Nb5CoS8 in #216 by ML-r2SCAN meta-GGA -> d ln μ/d ln V of the magnetic moment μ 0.91
Lu4Sc2V2Sn3O20 in #36 by ML-r2SCAN meta-GGA -> d ln μ/d ln V of the magnetic moment μ 0.36
BaZnCoF7 in #14 by ML-r2SCAN+U -> d ln μ/d ln V of the magnetic moment μ 0.00